Machine-learning estimates, not calculations

We ran surrogate hybrid DFT (HSE06) on the ruthenium-arsenic pair (Ru_Si–As_C) in 3C-SiC [F-43m] and found that its binding energy Eb (positive = bound) for As_C^{+} + Ru_Si^{+} ⇌ (As_C-Ru_Si)^{2+} is 0.02 eV.
We ran ML-estimated hybrid DFT (HSE06) on the tantalum-iodine pair (Ta_Hf–I_O) in monoclinic HfO2 and found that its binding energy Eb (positive = bound) for I_O^{-} + Ta_Hf^{0} ⇌ (I_O-Ta_Hf)^{-} is 1.02 eV.